ML-r2SCAN gives Si<sub>2</sub>Ir<sub>4</sub>Pd<sub>3</sub>Pt<sub>6</sub> (I-43m) a reflectivity (650 nm) of 69 %.
ML-r2SCAN gives Ga<sub>4</sub>Pb<sub>2</sub>Au<sub>2</sub>S<sub>9</sub> (P-1) a vibrational free energy at 200 K of 5 meV/atom.